Be3Al4Sb3N3O12 (space group P21) was studied in ML-DFT-HSE06, where its estimated least direct gap equals 4.06 eV. Within ML-DFT-r2SCAN, Sr2MgTe3 (space group Pnma) is found to have an estimated least direct gap of 2.15 eV. Within ML-DFT-HSE06, PbSc2Se4 (space group Pnma) is found to have an estimated least direct gap of 2.28 eV. BaCaMnBi2 (space group Cmc21) was studied in ML-r²SCAN+rVV10, where its estimated least direct gap equals 0.69 eV. Cs2TlSn2Br7 (space group I4/mmm) was studied in ML-DFT-HSE06, where its estimated least direct gap equals 1.45 eV. Rb5U5Ti3Te2O25 (space group Cm) was studied in ML-r²SCAN+U, where its estimated least direct gap equals 1.51 eV. Within ML-r²SCAN+rVV10, ordered Rb0.5K0.5CdP (space group P-3m1) is found to have an estimated least direct gap of 0.64 eV. Within ML-r²SCAN+rVV10, Rb2DyCl5 (space group P1) (remark: 4f levels left out) is found to have an estimated least direct gap of 5.35 eV. HgBi3O4F3 (space group I4mm) was studied in ML-r²SCAN+rVV10, where its estimated least direct gap equals 2.29 eV. NiSe2O7 (space group C2/c) was studied in ML-r²SCAN+U+rVV10, where its estimated least direct gap equals 3.37 eV. Within ML-DFT-HSE06, KInGe2O6 (space group P312) is found to have an estimated least direct gap of 4.72 eV. SbTe2AsF2 (space group P42/nmc) was studied in ML-r²SCAN+rVV10, where its estimated least direct gap equals 0.50 eV. Within ML-DFT-HSE06, C12H16CdO8 (space group P21/c) is found to have an estimated least direct gap of 4.31 eV. HgPSe2O (space group P-1) was studied in ML-r²SCAN+rVV10, where its estimated least direct gap equals 2.13 eV. C9H10ClGeO5S (space group P-1) was studied in ML-DFT-HSE06, where its estimated least direct gap equals 4.15 eV. Within ML-DFT-HSE06, RbNF6 (space group R-3m) is found to have an estimated least direct gap of 4.38 eV. Within ML-HSE06+D3, BSe (space group P63/mmc) is found to have an estimated least direct gap of 3.74 eV. Within ML-r²SCAN+rVV10, Cs8Sb2Te (space group Immm) is found to have an estimated least direct gap of 1.05 eV. CsBe2H5 (space group P4132) was studied in ML-DFT-HSE06, where its estimated least direct gap equals 6.20 eV. Within ML-r²SCANh, Sr2BiNbO6 (space group P4mm) is found to have an estimated least direct gap of 2.98 eV. Within ML-DFT-HSE06, Au2V2O7 (space group C2/c) is found to have an estimated least direct gap of 1.52 eV. Within ML-DFT-r2SCAN, Sr3ThO5 (space group P4/mbm) is found to have an estimated least direct gap of 3.65 eV. Within ML-DFT-r2SCAN, Hf3Al2Ga4N10 (space group Cc) is found to have an estimated least direct gap of 2.68 eV. SiAs4CO14 (space group P4/m) was studied in ML-PBE0, where its estimated least direct gap equals 5.74 eV. Li3In4AgO8 (space group R-3) was studied in ML-DFT-r2SCAN, where its estimated least direct gap equals 1.36 eV. La8NpCr2BrO18 (space group Imm2) was studied in ML-DFT-HSE06, where its estimated least direct gap equals 2.46 eV. Li5AlF8 (space group P4332) was studied in ML-DFT-r2SCAN, where its estimated least direct gap equals 8.45 eV. Within ML-r²SCAN+rVV10, GeSe3 (space group P-1) is found to have an estimated least direct gap of 1.29 eV. ZnSnTeO6 (space group C2/c) was studied in ML-DFT-HSE06, where its estimated least direct gap equals 3.30 eV. Within ML-r²SCAN+rVV10, BaLa2S4 (space group I-42d) is found to have an estimated least direct gap of 2.58 eV. Within ML-DFT-HSE06, C16H16NOP (space group P21) is found to have an estimated least direct gap of 4.21 eV. Na2SbB3O8 (space group P21/c) was studied in ML-DFT-HSE06, where its estimated least direct gap equals 5.71 eV.